Properties predicted by machine learning

compound	method	energy per unit interface area [J/m²]
HfRh on GaP(110)	ML-r2SCAN	0.33
LaOs2 on ZnO(000-1)	ML-r2SCAN	-4.34
Pt3Sn contact on SiGe (110)	ML-r2SCAN	-0.92
GdSi contact on AlGaSb2 (110)	ML-r2SCAN	0.17
Pd2B contact on ZnSe (110)	ML-r2SCAN	0.91
TaGe2 on CdS(0001)	ML-r2SCAN	0.98
ScIn3 contact on CdSe (0001)	ML-r2SCAN	-0.50
Zr3Ga2 contact on GaN (0001)	ML-r2SCAN	-0.23
AuCu contact on Si (100), with O segregated at the interface	ML-r2SCAN	-0.12
TiCu contact on CdZnTe2 (110)	ML-r2SCAN	0.35
La3In contact on Si (100), with N segregated at the interface	ML-r2SCAN	-1.21
LaC2 contact on GaN (0001)	ML-r2SCAN	0.71
ErAu contact on 6H-SiC (000-1)	ML-r2SCAN	1.53
Nb contact on β-Ga2O3 (010)	ML-r2SCAN	-0.50
Fe3Pt contact on GaSb (110)	ML-r2SCAN	1.50
La2Ni3 contact on InGaAs2 (001)	ML-r2SCAN	-2.02
TiRh3 contact on BP (001)	ML-r2SCAN	0.93
Sc5Si3 contact on Si (100), with Sc segregated at the interface	ML-r2SCAN	0.52
VNi2Ga contact on AlGaAs2 (001)	ML-r2SCAN	0.79
Zr2Rh contact on AlGaSb2 (001)	ML-r2SCAN	0.01
Ti3SiC2 contact on 4H-SiC (0001)	ML-r2SCAN	0.41
Sb on GaAs(110)	ML-r2SCAN	0.61
Rh2P contact on ZnS (110)	ML-r2SCAN	1.29
Pb contact on BeTe (001)	ML-r2SCAN	0.34
TiCu contact on Si (110)	ML-r2SCAN	-0.30
Nb3In contact on AlGaN2 (000-1)	ML-r2SCAN	0.24
La2Sb contact on N-terminated diamond (110)	ML-r2SCAN	4.18
NbH2 on InGaP2(001)	ML-r2SCAN	0.68
NiGe contact on O-terminated diamond (100)	ML-r2SCAN	-1.12
GdB6 contact on AlGaN2 (0001)	ML-r2SCAN	1.26
ZrC contact on CdZnTe2 (110)	ML-r2SCAN	0.71
YSe on CdZnTe2(001)	ML-r2SCAN	-0.47